These calculated values have been blurred a little, so none is exact.

Applied to a hydrogen–hydrogen defect pair (H_{i}–H_{i}) in α-quartz SiO2 (P3221, No. 154), approximate HSE gives the binding energy (positive if they attract) (Fermi level at mid-gap) as about 1.13 eV.
The predicted binding energy (positive if they attract) (Fermi level at mid-gap) for F on O's site next to Sn on Hf's site in monoclinic HfO2 (P21/c), using approximate HSE, is about -0.05 eV.
For reference, the approximate r²SCAN binding energy (positive if they attract) (Ti_Si(0) + v_Si(-2) → Ti_Si–v_Si(-2)) for a vacancy–titanium defect pair (V_{Si}–Ti_{Si}) in 4H-SiC (remark: Ti_Si–v_Si can rearrange into a lower defect; v_Si can rearrange into a lower defect) is 0.33 eV.
Method: approximate PBE0; property: binding energy (positive if they attract) (B_Al(0) + Li_Al(0) → B_Al–Li_Al(0)); structure: a lithium–boron defect pair (Li_{Al}–B_{Al}) in AlN; value: about 0.50 eV.
For the binding energy (positive if they attract) (F_O(+1) + F_O(+1) → F_O–F_O(+2)) for a fluorine–fluorine defect pair (F_{O}–F_{O}) in quartz (SiO2) (P3221, No. 154), the approximate HSE value is -0.15 eV.
For the binding energy (positive if they attract) (Fermi level at the valence band's top) of O on N's site next to a vacancy of Si in beta-Si3N4 (P63/m) (remark: the host may rearrange around O_N–v_Si(+1); O_N–v_Si can rearrange into a lower defect; v_Si can rearrange into a lower defect), approximate HSE yields about 1.76 eV.
Approximate PBE0 puts the binding energy (positive if they attract) (Nb_Hf(+1) + N_i(+2) → Nb_Hf–N_i(+3)) for Nb on Hf's site next to interstitial N in monoclinic HfO2 (P21/c) (remark: Nb_Hf–N_i can rearrange into a lower defect; N_i can rearrange into a lower defect) at -0.49 eV.
